Task: estimate the ML-r2SCAN+U result for AsV2O6 (P1).
Answer: hole effective mass mh* 6.5 m₀

Task: estimate the ML-r2SCAN+rVV10, averaged at 300 K result for C8H12MnN10O2 (Cc).
Answer: average effective mass of holes 23.0 m₀